Approximate values: calculated results with some random noise added.

What does approximate DFT-HSE06 give for the pair binding energy for neutral defects (> 0 is attractive) of a Te–Cl defect pair (Te(Si)–Cl(i)) in diamond cubic elemental silicon? about 1.21 eV.
Method: approximate DFT-HSE06; property: pair binding energy for neutral defects (> 0 is attractive); structure: an Al–Al defect pair (AlSi–AlSi) in zircon-type hafnium(IV) silicate; value: 0.85 eV.
Checked the approximate DFT-HSE06 pair binding energy for neutral defects (> 0 is attractive) for B on N's site next to Si on B's site in h-BN (P63/mmc) and got 2.0 eV.
[approximate DFT-HSE06] The pair binding energy for neutral defects (> 0 is attractive) for a Ca–La defect pair (CaHf–LaHf) in monoclinic hafnium dioxide (remark: the host may rearrange around Ca_Hf–La_Hf(0); the host may rearrange around Ca_Hf(0)) is about 0.92 eV.
The value we adopt for the approximate DFT-HSE06 pair binding energy for neutral defects (> 0 is attractive) of a F–H defect pair (F(O)–H(i)) in β-gallia (C2/m) is about 0.57 eV.
System: a Li–H defect pair (Li(Zn)–H(i)) in wurtzite zinc monoxide (P63mc) (remark: a level of Li_Zn(0) may be missing; Li_Zn probably holds its hole too weakly here); functional: approximate DFT-HSE06; pair binding energy for neutral defects (> 0 is attractive): 3.09 eV.
The approximate DFT-HSE06 result for the pair binding energy for neutral defects (> 0 is attractive) of C on Ga's site next to O on N's site in wurtzite GaN (P63mc) is about 1.19 eV.
